Estimated by a model fitted to DFT

| formula | theory | remark | ideal work of separation (W_sep) [J m⁻²] |
|---|---|---|---|
| Pnma Sb2S3(100) on P-62m CaP(10-10) | ML-predicted r2SCAN+rVV10 | - | 0.85 |
| Cu3Sn (001)/Rb2HgO2 (001) stack | ML-predicted r2SCAN+rVV10 | this method failed a lab check: work of separation | 0.36 |
| Ti5Si3 (10-10)/Po (100) stack | ML-predicted r2SCAN+rVV10 | - | 2.49 |
| K2Se3 (100)/SiC (110) (F-43m) stack | ML-predicted r2SCAN+rVV10 | - | 1.02 |
| WC (11-20)/ScGe2 (010) stack | ML-predicted r2SCAN+rVV10 | - | 3.19 |
| P42/mnm CoGa3(111) on Fm-3m VH2(111) | ML-predicted r2SCAN+rVV10 | - | 1.96 |
| Sb2Se3 (101)/Tb2O2Te (103) stack | ML-predicted r2SCAN+rVV10 | - | 0.52 |
| LiAlSi (110)/CuInSe2 (110) stack | ML-predicted r2SCAN+rVV10 | - | 1.57 |
| Fm-3m Cu(100) on Pnma Pd3B(010) | ML-predicted r2SCAN+rVV10 | - | 3.09 |
| Fm-3m PbS(110) on Pbam Ca2SnO4(010) | ML-predicted r2SCAN+rVV10 | - | 1.31 |
| Fm-3m HoS(100) on Fd-3m LuRh2(111) | ML-predicted r2SCAN+rVV10 | - | 2.33 |
| InBi (001)/BaSb2O6 (10-12) stack | ML-predicted r2SCAN+rVV10 | this method failed a lab check: work of separation | 0.45 |
| WB (112)/TbMg (100) stack | ML-predicted r2SCAN+rVV10 | - | 3.46 |
| AgAuF4 (100)/SiO2 (001) (P41212) stack | ML-predicted r2SCAN+rVV10 | - | 1.87 |
| Nb3S4 (10-10)/ThTe (110) stack | ML-predicted r2SCAN+rVV10 | - | 1.64 |
| ZnGeN2 (010)/perovskite CaSnO3 (100) stack | ML-predicted r2SCAN+rVV10 | - | 1.98 |
| NbIr (101)/MgF2 (101) stack | ML-predicted r2SCAN+rVV10 | this method failed a lab check: work of separation | 1.66 |
| Cu3Al (001)/SnS2 (0001) stack | ML-predicted r2SCAN+rVV10 | this method failed a lab check: work of separation | 1.23 |
| TbHg (111)/Ta3AlC2 (0001) stack | ML-predicted r2SCAN+rVV10 | - | 3.23 |
| Fm-3m Al(111) on Pnma ZrPtGe(100) | ML-predicted r2SCAN+rVV10 | - | 3.16 |
| P63/mmc Ti2InN(0001) on Fm-3m Co2FeAl(111) | ML-predicted r2SCAN+rVV10 | - | 4.99 |
| Al (100)/MnO2 (100) stack | ML-predicted r2SCAN+rVV10 | this method failed a lab check: work of separation | 3.71 |
| P6/mmm YCu5(10-10) on Fm-3m CoSi2(111) | ML-predicted r2SCAN+rVV10 | - | 2.95 |
| bcc W (100)/La2O2Te (101) stack | ML-predicted r2SCAN+rVV10 | this method failed a lab check: work of separation | 1.41 |
| Al (110)/CuAu (110) stack | ML-predicted r2SCAN+rVV10 | - | 2.56 |
| Cs2TeBr6 (111)/La3TaO7 (110) stack | ML-predicted r2SCAN+rVV10 | - | 0.44 |
| AlAs (110)/Cu3NbSe4 (110) stack | ML-predicted r2SCAN+rVV10 | - | 0.84 |
| Co2MnSi (111)/TlF3 (101) stack | ML-predicted r2SCAN+rVV10 | this method failed a lab check: work of separation | 3.9 |
| HoHg (111)/CoPt (101) stack | ML-predicted r2SCAN+rVV10 | - | 3.4 |
| Fm-3m Al(111) on P63/mmc LiNbO2(0001) | ML-predicted r2SCAN+rVV10 | this method failed a lab check: work of separation | 0.67 |
| P41212 TeO2(100) on Imm2 SrSi6N8(010) | ML-predicted r2SCAN+rVV10 | - | 1.64 |
| Cu (110)/FeRh (100) stack | ML-predicted r2SCAN+rVV10 | - | 3.48 |